ML estimates for materials that may not exist.

We ran ML-r²SCAN with HSE06's shift on Ti₀.₈₇Si₀.₁₃O₂ glass (remark: a learned potential made the glass; this method failed a lab check) and found that its refractive index (633 nm) is 2.283. When silicon magnesium oxynitride glass (Mg/(Si+Mg) = 0.37, N/(N+O) = 0.4) is calculated with ML-r²SCAN with HSE06's shift (remark: a learned potential made the glass; this method failed a lab check), the refractive index (633 nm) is 1.758. We ran ML-r²SCAN with HSE06's shift on hafnium aluminum tellurium oxynitride glass (Al/(Hf+Al+Te) = 0.23, Te/(Hf+Al+Te) = 0.16, N/(N+O) = 0.38) (remark: a learned potential made the glass; this method failed a lab check) and found that its refractive index (633 nm) is 2.304. We ran ML-r²SCAN with HSE06's shift on Si₀.₇₄Te₀.₁₅Hf₀.₁₁O₂ glass (remark: a learned potential made the glass; this method failed a lab check) and found that its refractive index (633 nm) is 1.625. We ran ML-r²SCAN with HSE06's shift on amorphous B79Ti21 oxynitride with 35% N (remark: a learned potential made the glass; this method failed a lab check) and found that its refractive index (633 nm) is 1.875. When amorphous Si68Al22P10 oxide is calculated with ML-r²SCAN with HSE06's shift (remark: a learned potential made the glass; this method failed a lab check), the refractive index (633 nm) is 1.485. When Al₀.₅₁Si₀.₃₉Y₀.₁O₁.₆₉₅ glass is calculated with ML-r²SCAN with HSE06's shift (remark: a learned potential made the glass; this method failed a lab check), the refractive index (633 nm) is 1.624. We ran ML-r²SCAN with HSE06's shift on silicon lutetium oxynitride glass (Lu/(Si+Lu) = 0.24, N/(N+O) = 0.65) (remark: a learned potential made the glass; this method failed a lab check) and found that its refractive index (633 nm) is 1.975.